Within an ML model of a learned potential, amorphous Y45Sc42Si13 oxide is found to have a dens. of 4.32 g/cm3.